bilayer WSSe | ML-r²SCAN+rVV10 (remark: this method failed a lab check) | reversible work of separation per unit interface area: 0.35 J m⁻²
2L-InS | ML-r²SCAN+rVV10 (remark: this method failed a lab check) | reversible work of separation per unit interface area: 0.24 J m⁻²